# A fitted model's guesses for real and hypothetical materials (not simulated directly)

Y<sub>4</sub>IrZn<sub>3</sub> in P4/mmm, no. 123 by ML-DFT (r2SCAN) => mean ε2 over 800–2500 nm (interband only, no Drude term) 24.1
CsRbSc2As2O7 in Cm by ML-DFT (r2SCAN) => E(VB) − E(VB−1) 0.490 eV
Na<sub>2</sub>Mn(NH<sub>2</sub>)<sub>4</sub> in P2<sub>1</sub>/c, no. 14 by ML-DFT (r2SCAN) => Young's modulus of elasticity 27.5 GPa
K<sub>2</sub>CaMgBr<sub>6</sub> in P2<sub>1</sub>/c, no. 14, Br vacancy defect (Vac<sub>Br</sub>) by ML-DD-RSH-CAM (remark: further charges may be stable) => donor ionization energy (+/0) 2.02 eV